These calculated values have been blurred a little, so none is exact

With approximate HSE06 hybrid DFT, we obtain for nitrogen replacing oxygen next to phosphorus replacing germanium in alpha-quartz germanium dioxide (P3₁21) a binding energy (positive if they attract) (between neutral defects) of 3.48 eV.

Calculations on a hafnium–oxygen divacancy in monoclinic hafnium oxide with approximate HSE06 hybrid DFT (remark: the host may rearrange around v_Hf–v_O(0); the host may rearrange around v_Hf(-2)) yield a binding energy (positive if they attract) (v_Hf(-2) + v_O(+2) → v_Hf–v_O(0)) of 2.77 eV.

Calculations on C on Si's site next to C on Si's site in diamond cubic Si (Fd-3m) with approximate HSE06 hybrid DFT yield a transition level above valence band (0/-1) of 0.52 eV.

With approximate HSE06 hybrid DFT, we obtain for aluminum replacing gallium next to phosphorus replacing nitrogen in wurtzite gallium nitride a transition level below conduction band (+1/0) of 2.25 eV.

With approximate HSE06 hybrid DFT, we obtain for carbon replacing oxygen next to hafnium replacing aluminum in α-alumina (R3̄c) (remark: C_O–Hf_Al(+5) may not be converged; the host may rearrange around C_O–Hf_Al(+5); C_O(+4) may not be converged) a binding energy (positive if they attract) (C_O(+4) + Hf_Al(+1) → C_O–Hf_Al(+5)) of -1.61 eV.

Calculations on hafnium replacing aluminum next to hafnium replacing aluminum in wurtzite aluminum nitride (P6₃mc) with approximate HSE06 hybrid DFT yield a binding energy (positive if they attract) (Hf_Al(0) + Hf_Al(+1) → Hf_Al–Hf_Al(+1)) of 0.83 eV.

With approximate HSE06 hybrid DFT, we obtain for S on O's site next to interstitial O in beta-Ga2O3 (C2/m) (remark: S_O–O_i(+2) has rearranged away from the named sites) a transition level above valence band (+2/0) of 2.35 eV.

With approximate HSE06 hybrid DFT, we obtain for aluminum replacing silicon next to the lithium interstitial in α-quartz silica (P3₂21) a binding energy (positive if they attract) (Al_Si(0) + Li_i(+1) → Al_Si–Li_i(+1)) of -0.21 eV.

With approximate HSE06 hybrid DFT, we obtain for nitrogen replacing oxygen next to titanium replacing hafnium in HZO (Pc) (long-range-ordered alloy) a binding energy (positive if they attract) (Fermi level at mid-gap) of 0 eV.

With approximate HSE06 hybrid DFT, we obtain for a vacancy of Si next to interstitial O in 4H-SiC (P63mc) (remark: v_Si–O_i(-2) can rearrange into a lower defect; v_Si–O_i can rearrange into a lower defect; v_Si can rearrange into a lower defect) a binding energy (positive if they attract) (v_Si(-2) + O_i(0) → v_Si–O_i(-2)) of 2.52 eV.